Every entry in this file is a machine-learned estimate of what the listed functional would return, not a calculated or measured result. Some random noise has been added.

Surrogate r2SCAN meta-GGA work of adhesion (energy per area to part the interface into relaxed surfaces, leaving the impurity where the energy is lower) for a film of Cu(111) on ZnTiO₃(0001) (ilmenite structure) with 1.1e15 atoms/cm² of O at the interface (remark: not checked against measurements): about 0.28 J m-2.
Applied to Mg on a host lattice site placed at the a-La₂O₃-on-Ge(001) interface (remark: an idealized interface; a learned potential made the glass), surrogate r2SCAN meta-GGA gives the solute segregation energy (energy with the dopant at its preferred interface site less that with it in the semiconductor) as about -2.67 eV.
Surrogate r2SCAN meta-GGA segregation energy (best interface site versus semiconductor bulk, negative values favour pile-up) for As substituting for Si at the boundary between SiGe(110) and a film of SrSi (remark: an idealized interface): about -1.57 eV.
With exchange and correlation described by surrogate HSE06 hybrid DFT, the binding energy (positive if they attract) (between neutral defects) for the hydrogen-lithium pair (HSi–LiSi) in diamond cubic silicon (No. 227) is about 2.5 eV.
The surrogate r2SCAN meta-GGA prediction for the best-site segregation energy of a substitutional Be atom at an interface site in the C₄₉-TiSi₂ (C49)/Ge(001) stack (remark: an idealized interface) is about -0.9 eV.
For the relaxed separation work (lower of the values for leaving the impurity on the film or on the substrate) for Cu(111) bonded to TaN(112̄0) (ε-TaN structure) with Mn at 12.8 atoms per nm² in between (remark: not checked against measurements), the surrogate r2SCAN meta-GGA value is about 2.92 J m-2.
Surrogate r2SCAN meta-GGA puts the best-site segregation energy for Bi occupying one Ge site sitting between the PdGe film and the Ge(001) surface (remark: an idealized interface) at -1.50 eV.
Surrogate HSE06 hybrid DFT puts the pair binding energy for neutral pair from neutral constituents (> 0 is attractive) for the Li_{Si}–Fe_{i} complex in 3C-silicon carbide at 4.7 eV.
The entry for Pt(001) on ZrSiO₄(100) (zircon structure) with a sheet density of 8.2e14 C atoms per cm² where the two meet (remark: this method failed a lab check: a work of adhesion's change between two substrates) records the surrogate r2SCAN+rVV10 film-substrate work of separation (including relaxation, with the impurity remaining on the surface where it is more stable) as 0.91 J m-2.
In the case of C on O's site next to P on O's site in tetragonal SrTiO3 (I4/mcm), the association energy for neutral defects (positive means attraction) from surrogate HSE06 hybrid DFT is 2.4 eV.
In the surrogate HSE06 hybrid DFT description of Cr on Ga's site next to interstitial Ag in CuAu-I ordered InGaAs2 (P-4m2, an ordered alloy), the binding energy (neutral pair from neutral constituents, positive = bound) is 0.3 eV.
The surrogate r2SCAN meta-GGA prediction for the bulk-to-interface transfer energy (dopant energy at the best interface site minus that in the semiconductor) of N at an interstitial site placed at the Hf₅Si₃-on-Ge(110) interface (remark: an idealized interface) is -2.8 eV.
The surrogate HSE06 hybrid DFT functional places the binding energy for neutral defects (energy released on pairing) for the hydrogen-chlorine pair (H_O–Cl_i) in α-quartz GeO2 (#152) at 3.0 eV.
For a layer of Ir(111) on a substrate of TaN(001) (rock salt structure) with F at an areal density of 7.3 nm^-2 sandwiched between them (remark: not checked against measurements), the surrogate r2SCAN meta-GGA work of separation after relaxation is about 0.8 J m-2.
